Machine-learning estimates, not calculations

1. P63/mmc Re(10-10) on P63/mmc Hf(10-10): ML-predicted r2SCAN+rVV10 work of separation 5.05 J/m²
2. hexagonal ZnS(0001)A [4H polytype] grown on trigonal HfS2(0001): ML-predicted r2SCAN+rVV10 work of separation 0.1 J/m²
3. marcasite-type CuSe2(001) grown on orthorhombic Ag3Sn(100): ML-predicted r2SCAN+rVV10 work of separation 1.1 J/m²
4. P63/mmc Mg(10-10) on Pm-3m TiTc(100): ML-predicted r2SCAN+rVV10 work of separation 3.16 J/m²